Estimates for ideal, clean interfaces

Task: estimate the ML-r2SCAN+rVV10 result for Pm-3m ZrRu(110) on P4<sub>1</sub>2<sub>1</sub>2 Ti<sub>5</sub>Si<sub>4</sub>(001).
Answer: W<sub>sep</sub> 3.7 J/m^2

Task: estimate the ML-r2SCAN+rVV10 result for I4/mmm WSi<sub>2</sub>(101) on Fm-3m Cs<sub>2</sub>GeF<sub>6</sub>(110) (remark: this method failed a lab check: work of separation).
Answer: W<sub>sep</sub> 0.5 J/m^2